Estimated by a model fitted to DFT

{"formula": "SiC", "case": "Sc on C moving with a neighbouring V_C [+1], 4H", "xc": "ML-estimated HSE06", "migration barrier [eV]": 5.78}